compound; space group; case; theory; remark; result
Sr2Cd3Se5; I-4m2; -; ML-r2SCAN and r2SCAN+rVV10; -; static ε_r 13.4
Gd16FeW7O48; #1; -; ML-r2SCAN0; -; formation enthalpy -3.17 eV/atom
Ti3Nb2GaAu6; #139; -; ML-r2SCAN; -; ω_p 4.05 eV
Nb0.7Er0.3O2.2/4H-SiC insulator-semiconductor interface; -; -; ML-r2SCAN with hybrid band edges; "a learned potential made the glass; this method failed a lab check; 4f levels left out"; conduction-band offset ΔE_c (barrier for electrons) -0.25 eV
beta-Ca3Al2N4; -; -; ML-r2SCAN; -; high-frequency relative permittivity 4.98
ordered MgSe0.5Te0.5; #156; substitutional fluorine impurity at the tellurium site; ML-HSE06; further charges may be stable; E(0/+) - E_VBM 2.35 eV
LaAl0.25Sc0.75O3/Ba0.5Pb0.5Zr0.5Sn0.5O3 on Sr0.5Ca0.5SnO3(001); -; -; an ML model of a dielectric-dependent hybrid + SOC; this method failed a lab check; valence band lineup (LaAl0.25Sc0.75O3 measured from Ba0.5Pb0.5Zr0.5Sn0.5O3) -0.25 eV
Au(111)/perovskite CaSnO3(001) Schottky contact, lattice match 2; -; -; ML-r2SCAN+rVV10 with HSE06 band edges; this method failed a lab check; Schottky barrier to the conduction band 1.30 eV
BaSrCd2P4Pt2; #156; -; ML-HSE06; -; estimated electronic band gap 0.00 eV
solid solution of strontium in iridium at a temperature of 650 K; -; -; ML-r2SCAN; -; ΔG_seg (bulk → GB) -2.28 eV
TiMnZnGa; #47; -; ML-r2SCAN; -; ω_p 3.77 eV
YNiSi; #62; -; ML-r2SCAN; -; ω_p 3.43 eV
Pt2CdAs; Pbcm; (210) surface; ML-r2SCAN+rVV10; -; workfunction 4.77 eV
BeO; #186; hydrogen interstitial defect; ML-r2SCAN with HSE06 band edges; further charges may be stable; E(0/+) - E_VBM 5.37 eV
Zn2VO3(PO4); #8; neutral phosphorus vacancy, at the P-rich extreme; ML-r2SCAN; -; energy of formation 11.97 eV
Ba4Zr3TiO12; Im-3m; (211) surface; ML-r2SCAN; -; H adsorption energy (r2SCAN) 0.17 eV